| crystal | symmetry | theory | elastic constant (C66) [GPa] |
|---|---|---|---|
| ZrMg5Y4 | #12 | ML-DFT-r2SCAN | 42.3 |